Surrogate-model predictions

[surrogate r²SCAN+rVV10] PdSe2 (001) (Pbca)/Sb2Se3 (100) (Pnma) junction: work of separation = 0.3 J/m²
[surrogate r²SCAN+rVV10] DyH2 (111) (Fm-3m)/RuB2 (100) (Pmmn) junction: work of separation = 2.6 J/m²
[surrogate r²SCAN+rVV10] Pt2Si3 (0001) (P63/mmc)/W (111) (Im-3m) junction: work of separation = 4.4 J/m²
[surrogate r²SCAN+rVV10] TiSi2 (001) (Cmcm)/SrS2 (112) (I4/mcm) junction (remark: this method failed a lab check: work of separation): work of separation = 1.1 J/m²
[surrogate r²SCAN+rVV10] CoSi2 (110) (Fm-3m)/Sr (0001) (P63/mmc) junction: work of separation = 2.4 J/m²
[surrogate r²SCAN+rVV10] ZrSi2 (001) (Cmcm)/Bi2Al4O9 (010) (Pbam) junction (remark: this method failed a lab check: work of separation): work of separation = 1.1 J/m²
[surrogate r²SCAN+rVV10] ZrSiSe (001) (P4/nmm)/TiAl3 (001) (I4/mmm) junction: work of separation = 1.4 J/m²
[surrogate r²SCAN+rVV10] LaZn5 (10-10) (P6/mmm)/Lu (10-11) (P63/mmc) junction: work of separation = 2.8 J/m²
[surrogate r²SCAN+rVV10] P63/mmc Cr2AlC(10-10) on Pm-3m Pd3Sn(110): work of separation = 2.6 J/m²
[surrogate r²SCAN+rVV10] Ni3N (10-11) (P6322)/YZn (111) (Pm-3m) junction: work of separation = 4.2 J/m²
[surrogate r²SCAN+rVV10] P-6m2 ZrTe(10-10) on P42/nmc ZrO2(100) (remark: this method failed a lab check: work of separation): work of separation = 0.4 J/m²
[surrogate r²SCAN+rVV10] YScO3 (001) (Pnma)/AlInAs2 (100) (P-4m2) [zincblende (110)] junction: work of separation = 2 J/m²
[surrogate r²SCAN+rVV10] ZrO2 (110) (Fm-3m)/TmNiSb (110) (F-43m) junction: work of separation = 1.8 J/m²
[surrogate r²SCAN+rVV10] TaSb2 (20-1) (C2/m)/SrH2 (100) (Pnma) junction (remark: this method failed a lab check: work of separation): work of separation = 1.3 J/m²
[surrogate r²SCAN+rVV10] orthorhombic perovskite-structured LaGaO3 (010)/Cu3Au (111) interface (remark: this method failed a lab check: a work of adhesion's change between two substrates): work of separation = 1.7 J/m²
[surrogate r²SCAN+rVV10] LaInO3 (100) (Pnma)/LaLuO3 (100) (Pnma) junction: work of separation = 2.8 J/m²